Estimated by a model fitted to DFT

Calculations on Ba on the Zr sublattice paired with the F_i defect at nearest-neighbour distance in monoclinic ZrO2 (P21/c) with ML-predicted HSE06 yield a fixed-charge binding energy for Ba_Zr(0) + F_i(-1) → Ba_Zr–F_i(-1) of 1.86 eV.
With ML-predicted HSE06, we obtain for Re on the Hf site paired with substitutional Ti on the Hf sublattice in ferroelectric orthorhombic HfO2 a complex binding energy with E_F at the host's own trapped hole's level of -0.02 eV.